A fitted model's guesses for real and hypothetical materials (not first-principles results)

tetragonal Cd₅Fe₂S₈ (I4/mmm) by ML-r2SCAN meta-GGA -> modulus of rigidity 22.5 GPa
orthorhombic AgNiF₃ (Cmcm) by ML-r2SCAN meta-GGA (remark: without LO-TO splitting) -> ω_max(Γ) 469 cm^-1
tetragonal CrRe₅Ga₄ (P4/mmm) by ML-r2SCAN meta-GGA -> predicted E_gap 0.00 eV
orthorhombic BPS₄ (boron thiophosphate) (I222), Si on the B site by ML-DD-RSH-CAM (remark: further charges may be stable) -> (0/-) level relative to the valence band maximum 3.01 eV
Pm-3m LaB6(111) on Pca21 HfO2(210) by ML-r2SCAN+rVV10 (remark: this method failed a lab check) -> ideal work of separation 1.34 J/m²
Na2Sr8Co3Ru3O24 (P21/c) by ML-HSE06 hybrid DFT -> predicted E_gap 0.50 eV
orthorhombic MgSiN₂ (magnesium silicon nitride) (Pna2₁) by ML-r2SCAN, without spin-orbit coupling, over all directions -> conduction-band effective mass 0.37 m0
trigonal Lu₁₈Hf₄Mg₂N₂₁ (P3m1) by ML-r2SCAN meta-GGA -> bulk modulus 185 GPa
a-As₀.₃₂Sb₀.₁S₀.₅₈ by ML-r2SCAN+rVV10 (remark: a learned potential made the glass) -> ΔEf -0.09 eV/atom
orthorhombic Rb₂PdP₂ (Cmcm), (110) surface plane by ML-r2SCAN+rVV10 -> valence band maximum below the vacuum level 1.68 eV
Cs2MnFeSe4 (Fddd) by ML-r2SCAN+rVV10 -> predicted E_gap 0.31 eV
ZrSi contact on AlP(110) by ML-r2SCAN meta-GGA -> interfacial energy γ 0.83 J/m²
monoclinic Hf₂O₅ (P2₁/c) by ML-G0W0 with spin-orbit coupling -> predicted E_gap 5.66 eV
trigonal Mg₃MnS₄ (P3m1) by ML-r2SCAN, with HSE06's ε∞ -> total (electronic + ionic) dielectric constant 6.7
Pd2Pt6B (Fm-3m), Pd and Pt on each other's sites, charge: 0 by ML-r2SCAN meta-GGA -> defect formation energy E_form of a closely spaced antisite pair 0.30 eV
Al(111) deposited on CaO(001) (rock salt structure) by ML-r2SCAN+rVV10 with HSE06 band edges -> n-SBH 1.64 eV
amorphous Sc0.9Si0.1O1.55 on GaSb by ML-r2SCAN with hybrid band edges (remark: a learned potential made the glass; this method failed a lab check) -> conduction band discontinuity (insulator relative to the semiconductor) 2.40 eV
amorphous Sb37Se50Te13 by ML-r2SCAN+rVV10 (remark: a learned potential made the glass) -> gravimetric density 5.34 g cm⁻³
orthorhombic Zr₃O₄ (Amm2) by ML-HSE06 hybrid DFT -> predicted E_gap 0.08 eV
monoclinic Ti₂Nb (P2₁/m) by ML-r2SCAN meta-GGA -> formation energy from the elements 0.06 eV/atom
film of Sb₂S₃(100) on Ca₃GeO(110) by ML-r2SCAN+rVV10 with HSE06 band edges -> valence band discontinuity ΔEv (positive if higher in the film) -1.59 eV
cubic Nb₃Si₂Te₅ (I-43m) by ML-r2SCAN meta-GGA (remark: without LO-TO splitting) -> ω_max(Γ) 384 cm^-1
V(110) deposited on MoC(10−10) (tungsten carbide structure) by ML-r2SCAN+rVV10 (remark: this method failed a lab check) -> ideal work of separation 6.28 J/m²
orthorhombic Ru₅GaRe₆ (Immm) by ML-r2SCAN meta-GGA -> formation energy from the elements 0.01 eV/atom